These calculated values have been blurred a little, so none is exact

La replacing a Hf atom beside substitutional Ba on the Hf sublattice in monoclinic HfO2 was studied in approximate HSE06, where its fixed-charge binding energy (q = -3) equals 0.24 eV.